About these data: all values are estimated by a machine-learned model of the named method and are neither calculated nor measured. Some random noise has been added.

The value we adopt for the estimated HSE06 binding energy (separated minus paired, all defects neutral) of Cd occupying one Si site as a nearest neighbour of a single W interstitial in SiGe is about 1.6 eV.
Modelling an added Ta atom on top of the layer and a single As atom replacing Mo on neighbouring sites in monolayer MoTe2 (remark: all defects neutral) with estimated HSE06, one finds that the pair binding energy is about 2.8 eV.
For the binding energy (cost of moving the two defects far apart, all species neutral) for one Sb atom in place of a host Zr atom and the Zr interstitial in adjacent positions in the zircon, ZrSiO4 lattice, the estimated HSE06 value is about 3.1 eV.
Next is Pt3Sn(111)/AlF3(01-12) (rhombohedral trifluoride structure) with 7.6e14 atoms/cm² of C between film and substrate (remark: this method failed a lab check: a work of adhesion's change between two substrates), where estimated r2SCAN+rVV10 puts the work of adhesion (energy per area to part the interface into relaxed surfaces, leaving the impurity where the energy is lower) at 0.83 J/m2.
System: an extra B atom between lattice sites directly beside As on the In sublattice in crystalline InGaZnO4, with Ga and Zn ordered in rows; functional: estimated HSE06; pair binding strength (energy by which the neutral pair lies below its separate neutral constituents): 1.3 eV.
Density functional theory with estimated HSE06 puts the binding energy (separated minus paired, all defects neutral) for a complex of As at a site normally held by Si and Mo occupying one Si site at nearest-neighbour separation in silicon at 1.60 eV.
Modelling the first-neighbour pair formed by an adsorbed Zn atom and an added Na atom on top of the layer in monolayer MoS2 with estimated HSE06, one finds that the pair stabilization energy (energy saved by combining two neutral defects into a neutral complex) is 2.0 eV.
With exchange and correlation described by estimated HSE06, the neutral binding energy (referenced to the two isolated neutral defects, positive if pairing is favoured) for the 1NN complex of an interstitial Sc atom with the C_Ge substitutional defect in GeO2 (P42/mnm) is 3.7 eV.
The work of separation (relaxed, with the impurity staying on whichever surface gives the lower energy) that estimated r2SCAN assigns to the Ag(001)/Ta2B(101) (CuAl2 structure) interface with an amount of O equivalent to 3/4 ML (remark: not checked against measurements) is about 0.62 J/m2.
System: ZrO2(100) (polar orthorhombic hafnia structure) coated with Ni(111), with a sheet density of 6.5e14 Ti atoms per cm² at the boundary (remark: not checked against measurements); functional: estimated r2SCAN; relaxed separation energy per unit area: 2.3 J/m2.
Within the estimated r2SCAN approximation, the interfacial work of separation (both surfaces relaxed, impurity retained by the one that binds it more strongly) for Cu(001) deposited over S at a dose of 6.9e14 cm^-2 on HfO2(-111) (baddeleyite structure) (remark: not checked against measurements) takes the value 0.2 J/m².
Method: estimated HSE06; property: neutral-pair binding energy; structure: a defect pair in silicon with the Si vacancy next to Cd substituting for Si; value: about 2.4 eV.
According to estimated r2SCAN+rVV10, the relaxed work of separation for the Ag(111)/ζ-Fe2N-type W2C(101) interface after the addition of O at a dose of 9.4e14 cm^-2 (remark: this method has passed no lab check, and failed one on pairs that react) equals 0.89 J/m².
Property: binding energy; system: monolayer WSe2 with Ge on the W sublattice sitting right next to O on the Se sublattice (remark: all defects neutral); estimated HSE06 value: 0.5 eV.
Here the association energy (energy released on pairing, with all species neutral) for a defect pair in 3C-SiC with a single Ge atom replacing Si next to one Nb atom in an interstitial position is given by estimated HSE06 as 0.62 eV.
Our estimated r2SCAN estimate of the segregation energy (energy change on moving the dopant from inside the semiconductor to its most stable interface site) for Se on the Si sublattice at the Si(110) face beneath a layer of PtTe2 (remark: an idealized interface) is -2.1 eV.
